Calculated results with some random noise added

Within approximate r²SCAN, hydrogen hopping between interstitial positions in 4H-carborundum (P6<sub>3</sub>mc, No. 186) (-1 charge state) is found to have a migration barrier (within the (0 0 1) plane) of 2.65 eV.

Within approximate r²SCAN, As migration by the interstitial mechanism in HfO2 (P21/c) (monoclinic, charge +3) is found to have a migration barrier (along [1 0 1]) of 3.72 eV.

Within approximate HSE06, gallium-site titanium adjacent to oxygen-site chlorine in β-gallium sesquioxide (C2/m, No. 12) is found to have a binding energy (positive if they attract) (Fermi level at the host's own trapped hole's level) of -0.85 eV.

Within approximate HSE06, gallium-site tin adjacent to nitrogen-site fluorine in wurtzite gallium mononitride is found to have a binding energy (positive if they attract) (F_N(+2) + Sn_Ga(+1) → F_N–Sn_Ga(+3)) of -1.77 eV.

Zirconium-site tantalum adjacent to zirconium-site aluminum in baddeleyite (zirconium(IV) oxide) was studied in approximate HSE06, where its transition level above valence band (0/-1) equals 4.42 eV.

Within approximate HSE06, B on Al's site next to a vacancy of Al in wurtzite AlN (P63mc) (remark: B_Al–v_Al can rearrange into a lower defect; v_Al can rearrange into a lower defect) is found to have a binding energy (positive if they attract) (B_Al(0) + v_Al(0) → B_Al–v_Al(0)) of 0.86 eV.

A boron vacancy adjacent to boron-site aluminum in hexagonal boron nitride was studied in approximate HSE06 (remark: v_B can rearrange into a lower defect), where its binding energy (positive if they attract) (Al_B(0) + v_B(-1) → Al_B–v_B(-1)) equals 1.34 eV.

Within approximate HSE06, an interstitial iron atom adjacent to a substitutional germanium dopant in diamond cubic elemental silicon (Fd-3m, No. 227) is found to have a binding energy (positive if they attract) (between neutral defects) of -0.02 eV.

Aluminum-site zirconium adjacent to aluminum-site gallium in corundum (aluminum(III) oxide) was studied in approximate HSE06, where its transition level above valence band (+1/-1) equals 5.76 eV.